Formula & Symmetry & System & Method & Remark & Charge-state transition level (0/-1) referenced to the VBM [eV] \\
\hline
Ag$_2$MgGeS$_4$ & I-4 & nitrogen substituting for sulfur (NS) & ML-DFT-HSE06 & further charges may be stable & 0.72 \\
CoInTiSe3 & P21/m & Se vacancy & ML-DFT-HSE06 & further charges may be stable & 0.67 \\
Ca$_4$YAsS$_4$ & Immm & oxygen substituting for sulfur (OS) & ML-DFT-HSE06 & further charges may be stable & 1.85 \\
CaO (calcium oxide) & Fm-3m & lithium substituting for calcium (LiCa) & ML-r2SCAN with HSE06 band edges & further charges may be stable & 0.83 \\
AlVO$_4$ (aluminum vanadium oxide) & P-1 & nitrogen substituting for oxygen (N$_{O}$) & ML-DFT-HSE06 & further charges may be stable & 2.31 \\
Sr3P14 & P21/c & P vacancy & ML-r2SCAN+rVV10 with HSE06 band edges & further charges may be stable & 1.58 \\
Ca2ThSi8O20 & I422 & Nb on Th's site & ML-DD-RSH-CAM & further charges may be stable & 7.61 \\
Zn$_3$SeS$_2$ & Cc & bromine substituting for sulfur (BrS) & ML-DFT-HSE06 & further charges may be stable & 3.05 \\
Ag$_3$NSeO$_3$ & R3c & fluorine substituting for oxygen (FO) & ML-r2SCAN with HSE06 band edges & further charges may be stable & 1.02 \\
ordered MgSn$_{0.5}$Ge$_{0.5}$N$_2$ & Pc & interstitial hydrogen (H$_{i}$) & ML-DD-RSH-CAM & further charges may be stable & 3.72 \\
Ca$_3$SiO & Pnma & aluminum substituting for silicon (AlSi) & ML-r2SCAN with HSE06 band edges & further charges may be stable & 0.13 \\
ReTe$_2$ (rhenium telluride) & P6$_3$/mmc & rhenium antisite on the tellurium site (ReTe) & ML-DFT-HSE06 & further charges may be stable & 0.67 \\
Zn2TeS & Cm & Tc on Zn's site & ML-r2SCAN with HSE06 band edges & further charges may be stable & 1.79 \\
LiNbO$_2$ (lithium niobium oxide) & P6$_3$/mmc & lithium vacancy (VLi) & ML-r2SCAN with HSE06 band edges & further charges may be stable & 0.04 \\
Na$_3$BP$_2$ & P2$_1$/c & gadolinium substituting for sodium (GdNa) & ML-DFT-HSE06 & further charges may be stable; 4f levels left out & 2.31 \\
Al4SbSiTe3 & P3m1 & Al on Te's site & ML-r2SCAN with HSE06 band edges & further charges may be stable & 0.45 \\
ordered Mg$_{0.5}$Hg$_{0.25}$Cd$_{0.25}$Se & I-42m & lithium substituting for mercury (LiHg) & ML-r2SCAN+rVV10 with HSE06 band edges & further charges may be stable & 0.36 \\
Mg56GeSi7N48 & F222 & Si on Mg's site & ML-r2SCAN with HSE06 band edges & further charges may be stable & 3.15 \\
Sr$_3$(BO$_3$)P & P6$_3$/mmc & lithium substituting for strontium (LiSr) & ML-DD-RSH-CAM & further charges may be stable & 0.89 \\
Zr$_3$Ni$_4$Bi$_2$Sb$_2$ (zirconium nickel bismuth antimonide) & I-42m & nitrogen substituting for antimony (NSb) & ML-r2SCAN with HSE06 band edges & further charges may be stable & 0.35 \\
AgCuZnSiTe$_4$ & I-4 & aluminum substituting for silicon (AlSi) & ML-DFT-HSE06 & further charges may be stable & 0.04 \\
YAgS2 & I41md & Cl on S's site & ML-r2SCAN+rVV10 with HSE06 band edges & further charges may be stable & 1.96 \\
GaPO4 & P3121 & Li on Ga's site & ML-DD-RSH-CAM & further charges may be stable & 3.46 \\
ZnTe & P63mc & N on Te's site & ML-DFT-HSE06 & further charges may be stable & 0.08 \\
Al$_2$TiO$_5$ (aluminum titanium oxide) & Cmcm & chromium substituting for titanium (CrTi) & ML-DFT-HSE06 & further charges may be stable & 2.22 \\
TlGa$_{11}$As$_{12}$ (thallium gallium arsenide) & P3m1 & arsenic vacancy (VAs) & ML-r2SCAN with HSE06 band edges & further charges may be stable & 0.57 \\
Ba$_2$P$_2$Se$_6$ & P2$_1$/c & chlorine substituting for selenium (ClSe) & ML-r2SCAN+rVV10 with HSE06 band edges & further charges may be stable & 1.47 \\
KNaTiF$_6$ (potassium sodium titanium fluoride) & P3m1 & sodium antisite on the fluorine site (NaF) & ML-r2SCAN with HSE06 band edges & further charges may be stable & 6.72 \\
Ba$_{16}$Ca$_2$Te$_9$Se$_6$S$_3$ & P2$_1$ & barium vacancy (VBa) & ML-DD-RSH-CAM & further charges may be stable & 0.85 \\
ordered Sc$_{0.75}$Al$_{0.25}$N & Pmn2$_1$ & native scandium interstitial (Sc$_{i}$) & ML-DFT-HSE06 & further charges may be stable & 3.24 \\
CaY$_2$S$_4$ (calcium yttrium sulfide) & Pnma & zirconium substituting for yttrium (ZrY) & ML-r2SCAN with HSE06 band edges & further charges may be stable & 2.73 \\